ML estimates:

| formula | space group | system | functional | result |
|---|---|---|---|---|
| K3IrO4 | P4/m | - | ML-r²SCAN | modulus of rigidity 18 GPa |
| Ba2SiN2 | Cmce | neutral missing N atom, N-rich conditions | ML-r²SCAN | formation energy E_f 2.2 eV |